# Values estimated by a neural network (not simulated directly)

[ML-r²SCAN] WZn13 [#12]: DOS(E_F) = 0.218 per eV per atom
[ML-r²SCAN] Ag2CuSn [#123]: DOS(E_F) = 0.274 per eV per atom
[ML-r²SCAN] Y4Ag3Al [P4/mmm]: DOS(E_F) = 0.625 per eV per atom
[ML-r²SCAN] SrIrGaAl3 [#51]: DOS(E_F) = 0.266 per eV per atom
[ML-r²SCAN] ZrRu3Al2 [#47]: DOS(E_F) = 0.632 per eV per atom
[ML-r²SCAN] PdInSn2 [P21/m]: DOS(E_F) = 0.361 per eV per atom
[ML-r²SCAN] Hf4Al6Mo [P21/c]: DOS(E_F) = 0.490 per eV per atom
[ML-r²SCAN] Al3Zn3Fe4Pt4 [#44]: DOS(E_F) = 0.399 per eV per atom
[ML-r²SCAN] Y2MgAg4Al3 [#115]: DOS(E_F) = 0.563 per eV per atom
[ML-r²SCAN] AcGe [#62]: DOS(E_F) = 0.584 per eV per atom
[ML-r²SCAN] Zr4ZnPt5 [P4/mmm]: DOS(E_F) = 0.610 per eV per atom
[ML-r²SCAN] Y2Zn16In [#81]: DOS(E_F) = 0.204 per eV per atom
[ML-r²SCAN] BaCo2VZn [#123]: DOS(E_F) = 0.595 per eV per atom
[ML-r²SCAN] Sr2Pd2Au [P-4]: DOS(E_F) = 0.304 per eV per atom
[ML-r²SCAN] TbY3Zr7Sc14Al15 [#164]: DOS(E_F) = 0.695 per eV per atom
[ML-r²SCAN] Nb2Co3Sn2Ru [#146]: DOS(E_F) = 0.314 per eV per atom